# Surrogate-model predictions for materials that may not exist (not first-principles results)

1. FeVO4 (C2/m), (100) surface, from the bulk band edges: ML-r²SCAN ionization energy 9.04 eV
2. Ba2CaSm2O6 (101) (I4/mmm, #139), from the bulk band edges: ML-HSE06 (remark: 4f levels left out) ionization energy 4.76 eV
3. BaCaMgSbP (010) (Cmc21, #36), from the bulk band edges: ML-r2SCAN+rVV10 ionization energy 2.69 eV
4. Ca3Be2O7 (Pmc21), (010) surface, from the bulk band edges: ML-r2SCAN+U ionization energy 5.45 eV
5. CaZn2P2 (P-3m1), (01-14) surface, from the bulk band edges: ML-r²SCAN ionization energy 4.11 eV
6. bismuth antimonate (001) (P-1, #2), from the bulk band edges: ML-r²SCAN ionization energy 6.20 eV
7. AgZn2ScS4 (001) (I-42m, #121), from the bulk band edges: ML-r²SCAN ionization energy 6.35 eV
8. La3FePSe7 (P63), (11-20) surface, from the bulk band edges: ML-HSE06 ionization energy 4.25 eV
9. In2(C2O4)(SeO3)2·4H2O (P-1), (010) surface, from the bulk band edges: ML-HSE06 ionization energy 7.71 eV
10. scandium tantalate (010) (Pnc2, #30), from the bulk band edges: ML-r²SCAN ionization energy 8.32 eV
11. La3MnAlS7 (P63), (10-10) surface, from the bulk band edges: ML-r²SCAN ionization energy 5.12 eV
12. Sn3SiO5 (101) (P21, #4), from the bulk band edges: ML-r²SCAN ionization energy 5.10 eV
13. SrLa3SbSe4 (01-12) (R3, #146), from the bulk band edges: ML-r2SCAN+rVV10 ionization energy 4.24 eV
14. LiAgC2 (P-6m2), (10-11) surface, from the bulk band edges: ML-r²SCAN ionization energy 5.14 eV
15. RbLiPbO2 (C2/m), (10-1) surface, from the bulk band edges: ML-HSE06 ionization energy 4.29 eV
16. V(SbO4)F (110) (C2/c, #15), from the bulk band edges: ML-HSE06 ionization energy 8.61 eV